Within ML-r2SCAN+rVV10, the (201) surface plane of SbAsS3 (space group Cmmm) is found to have a predicted gap at face of 0.8 eV.

The (110) surface of Sr3CaTa2In2O12 (space group Pccn) was studied in ML-DFT-r2SCAN, where its predicted gap at face equals 2.5 eV.